Estimates for ideal, clean interfaces

surrogate r²SCAN+rVV10 run on Pd₃Te₂(110) [Cmcm]/ZrPtGe(001) [Pnma] finished: separation work = 2.89 J m⁻²
surrogate r²SCAN+rVV10 run on Pt₃Si(111̄) [C2/m]/RuAl(111) [Pm3̄m] finished: separation work = 4.22 J m⁻²
surrogate r²SCAN+rVV10 run on anti-CdI2-structured Nb₂C(011̄1) covered by Ag(111) (remark: this method has passed no lab check, and failed one on pairs that react) finished: ideal work of separation (W_sep) = 2.42 J m⁻²
surrogate r²SCAN+rVV10 run on ZrSi₂(001) [Cmcm]/Ac(100) [Fm3̄m] finished: separation work = 2.05 J m⁻²
surrogate r²SCAN+rVV10 run on CoPt(001) [P4/mmm]/LaPt₂(111) [Fd3̄m] finished: separation work = 3.6 J m⁻²
surrogate r²SCAN+rVV10 run on AgInSe₂(101) [I4̄2d]/CaTe(100) [Fm3̄m] finished: separation work = 0.38 J m⁻²
surrogate r²SCAN+rVV10 run on Ni₃C(101̄4) [R3̄c]/Ag₂SO₄(011) [Fddd] (remark: this method failed a lab check: work of separation) finished: separation work = 2.07 J m⁻²
surrogate r²SCAN+rVV10 run on HoRh(100) [Pm3̄m]/SrGa₄(112) [I4/mmm] finished: separation work = 3.02 J m⁻²
surrogate r²SCAN+rVV10 run on Sr₂Nb₅O₉(001) [P4/mmm]/Ag(100) [Fm3̄m] finished: separation work = 1.16 J m⁻²
surrogate r²SCAN+rVV10 run on I4/mcm CuAl2(211) on Cmcm FeAl6(001) finished: separation work = 2.51 J m⁻²
surrogate r²SCAN+rVV10 run on Pm-3m SrMg(111) on Pnma TiB(101) finished: separation work = 2.34 J m⁻²
surrogate r²SCAN+rVV10 run on Fe₂B(211) [I4/mcm]/TbAs(100) [Fm3̄m] finished: separation work = 2.08 J m⁻²
surrogate r²SCAN+rVV10 run on Pd(100) [Fm3̄m]/ScCl₃(0001) [R3̄] (remark: this method failed a lab check: work of separation) finished: separation work = 0.48 J m⁻²
surrogate r²SCAN+rVV10 run on P4/mmm TaRu(101) on P4/mmm BaNb4O6(001) finished: separation work = 2.56 J m⁻²
surrogate r²SCAN+rVV10 run on CuAu(001) [P4/mmm]/AlF₃(112̄0) [R3̄c] (remark: this method failed a lab check: work of separation) finished: separation work = 0.5 J m⁻²
surrogate r²SCAN+rVV10 run on Pnma Pd3B(110) on Cmcm NiB(010) finished: separation work = 3.4 J m⁻²
surrogate r²SCAN+rVV10 run on Ta₅Si₃(110) [I4/mcm]/Th(100) [Fm3̄m] finished: separation work = 3.16 J m⁻²
surrogate r²SCAN+rVV10 run on Pm-3m SrHg(111) on Pnma LaRhO3(110) (remark: this method failed a lab check: work of separation) finished: separation work = 2.66 J m⁻²
surrogate r²SCAN+rVV10 run on fluorite-structured CdF₂(111) covered by Pd(111) (remark: this method failed a lab check: a work of adhesion's change between two substrates) finished: ideal work of separation (W_sep) = 0.89 J m⁻²
surrogate r²SCAN+rVV10 run on Pd(111) [Fm3̄m]/PtSe₂(0001) [P3̄m1] finished: separation work = 1.8 J m⁻²
surrogate r²SCAN+rVV10 run on CuGaO₂(011̄2) [R3̄m]/Sb₂Te₂Se(0001) [R3̄m] finished: separation work = 0.4 J m⁻²
surrogate r²SCAN+rVV10 run on Tm₂O₂S(0001) [P3̄m1]/ZnO₂H₂(010) [P2₁2₁2₁] finished: separation work = 1.2 J m⁻²
surrogate r²SCAN+rVV10 run on M′-fergusonite-structured YTaO₄(1̄11) covered by Y(0001) (remark: this method failed a lab check: a work of adhesion's change between two substrates) finished: ideal work of separation (W_sep) = 1.87 J m⁻²
surrogate r²SCAN+rVV10 run on P63/mmc Ru(10-10) on Imma BaAg2(121) finished: separation work = 2.53 J m⁻²